Q: What does ML-r²SCAN+rVV10 give for BaSO$_{4}$(100) (baryte structure) covered by Pd(111) (remark: this method failed a lab check)?
A: The work of separation is 0.58 J/m^2.

Task: estimate the ML-r2SCAN result for Sc3Cu2Zn (Fd-3m).
Answer: bulk resistivity at room temperature 105 μΩ cm

Task: estimate the ML-r²SCAN+rVV10 with HSE06 band edges result for P63/mmc PtSb(10-10) on I-42m Cu2ZnSiTe4(103) (remark: this method failed a lab check).
Answer: φ$_{Bn}$ 0.66 eV

Task: estimate the ML-r²SCAN+rVV10 result for triclinic Ce3 Ga2 K6 Se17 Sn3 (No. 2).
Answer: hole mass 14.9 mₑ